ML estimates for real and hypothetical materials (not first-principles results)

1. Ba2MgRh in R3m: ML-r2SCAN+rVV10 estimated band gap 0.0 eV
2. As1 Na1 Sn1 in Pnma: ML-r2SCAN formation energy -0.4 eV/atom